Estimated by a model fitted to DFT

With estimated r²SCAN+rVV10, we obtain for zinc-blende AlSb(100) on tetragonal AgGaSe2(101) an interfacial work of separation of 1.16 J m-2.

With estimated r²SCAN+rVV10, we obtain for Pm-3n V3Sb(110) on Fm-3m CaO(100) (remark: this method failed a lab check: work of separation) an interfacial work of separation of 1.95 J m-2.

Calculations on I-42d AgAlTe2(101) on I4/mmm CaO2(001) with estimated r²SCAN+rVV10 yield an interfacial work of separation of 0.38 J m-2.

Calculations on rhombohedral B13C2(0001) on fcc Al(111) with estimated r²SCAN+rVV10 yield an interfacial work of separation of 2.92 J m-2.

Calculations on orthorhombic ZrSi(001) on trigonal Ag2F(01-11) with estimated r²SCAN+rVV10 yield an interfacial work of separation of 2.3 J m-2.

Calculations on In(101) on a Re-terminated rhenium diboride-type ReB2(0001) substrate with estimated r²SCAN+rVV10 (remark: this method has passed no lab check, and failed one on pairs that react) yield an interfacial work of separation of 2.86 J m-2.

With estimated r²SCAN+rVV10, we obtain for hexagonal Co(10-11) on bcc Nb(111) an interfacial work of separation of 4.32 J m-2.

With estimated r²SCAN+rVV10, we obtain for P63/mmc Hf(0001) on Pm-3n Mo3Ge(100) an interfacial work of separation of 4.37 J m-2.

Calculations on hexagonal Zr(10-10) on body-centered tetragonal In(110) with estimated r²SCAN+rVV10 yield an interfacial work of separation of 2.52 J m-2.

Calculations on Fm-3m BaSe(100) on I41/amd Mg2NF(001) with estimated r²SCAN+rVV10 yield an interfacial work of separation of 0.56 J m-2.

Calculations on trigonal NiTe2(0001) on tetragonal VNi3(101) with estimated r²SCAN+rVV10 yield an interfacial work of separation of 2.76 J m-2.

Calculations on K(110) on Mo2N(101) (anti-anatase structure) with estimated r²SCAN+rVV10 (remark: this method has passed no lab check, and failed one on pairs that react) yield an interfacial work of separation of 1.37 J m-2.